Surrogate-model predictions

According to ML-predicted HSE06, a pair made of Be substituting for Hf and Sr substituting for Hf in hafnium oxide in Pca2_1 has an Eb (energy released on pairing) for EF at the CBM of -0.05 eV.
At the ML-estimated HSE06 level, a pair made of a Si substitutional and vanadium at an interstitial site in diamond (carbon) shows an Eb (energy released on pairing) for (Si_{C}-vanadium_{i})^{0} formed from Si_{C}^{0} + vanadium_{i}^{0} of 0.7 eV.
At the estimated HSE06 level, a pair made of Ta substituting for Ga and Cu at an interstitial site in wurtzite gallium nitride shows an Eb (energy released on pairing) for EF at the CBM of 1.12 eV.
According to ML-predicted HSE06, a pair made of Be substituting for Al and a vacancy on the O sublattice in θ-alumina in C2/m has an Eb (energy released on pairing) for (Be_{Al}-V_{O})^{+} formed from Be_{Al}^{-} + V_{O}^{2+} of 2.26 eV.
According to ML-HSE06, a vacancy of Zr next to a vacancy of Zr in monoclinic ZrO2 in P21/c (remark: shallow levels aren't counted) has a charge-state transition level (8-/6-) referenced to the VBM of 2.73 eV.
At the ML-HSE06 level, Nb on Ga's site next to interstitial Cr in zinc-blende GaAs in F-43m shows an Eb (energy released on pairing) for (Nb_{Ga}-Cr_{i})^{2+} formed from Nb_{Ga}^{+} + Cr_{i}^{+} of 0.2 eV.
According to ML-HSE06, a pair made of Fe substituting for Al and Zn substituting for Al in wurtzite aluminum nitride in P6_3mc has an Eb (energy released on pairing) for EF at the VBM of 0.03 eV.
At the estimated HSE06 level, a pair made of Y substituting for Ga and Y substituting for Ga in zincblende gallium antimonide shows an Eb (energy released on pairing) for neutral pair from neutral constituents of -0.09 eV.
According to surrogate r2SCAN, Pt interstitial migration in zirconium silicate in I4_1/amd (zircon-type, doubly positive) has a migration barrier of 1.07 eV.
According to ML-HSE06, Ga on Si's site next to Sc on Si's site in HfSiO4 in I41/amd has an Eb (energy released on pairing) for EF at midgap of -0.4 eV.
At the ML-estimated HSE06 level, a pair made of F substituting for O and Ta substituting for Zr in HZO in Pc (ordered alloy structure) shows an Eb (energy released on pairing) for (F_{O}-Ta_{Zr})^{2+} formed from F_{O}^{+} + Ta_{Zr}^{+} of -0.23 eV.
At the ML-estimated HSE06 level, a pair made of Hf substituting for In and Co at an interstitial site in bixbyite indium oxide in Ia-3 shows an Eb (energy released on pairing) for (Hf_{In}-Co_{i})^{3+} formed from Hf_{In}^{+} + Co_{i}^{2+} of -0.82 eV.
At the surrogate HSE06 level, a pair made of Cu at an interstitial site and K at an interstitial site in low quartz (silica) shows an Eb (energy released on pairing) for (Cu_{i}-K_{i})^{0} formed from Cu_{i}^{-} + K_{i}^{+} of 1.93 eV.
At the ML-predicted HSE06 level, a pair made of a Li substitutional and vanadium at an interstitial site in diamond-cubic germanium in Fd-3m shows an Eb (energy released on pairing) for neutral pair from neutral constituents of 2.52 eV.
According to ML-HSE06, a pair made of Ga substituting for Ce and Ti substituting for Ce in ceria (CeO2) in Fm-3m has an Eb (energy released on pairing) for (Ga_{Ce}-Ti_{Ce})^{3-} formed from Ga_{Ce}^{2-} + Ti_{Ce}^{-} of 0.27 eV.
According to ML-r2SCAN, As migration by the interstitial mechanism in SiC in P63mc (4H, charge +1) has a migration barrier of 2.31 eV.